Estimates for ideal, clean interfaces

Calculations on Fm-3m Al(100) on P21/c La2Si2O7(001) with ML-predicted r2SCAN+rVV10 (remark: this method failed a lab check: work of separation) yield a work of separation of 1 J/m².